Within ML-hybrid DFT (HSE06), tetragonal Cu3HgSn2GaGeTe8 (P-4, no. 81) is found to have a ΔE_f of -0.23 eV/atom.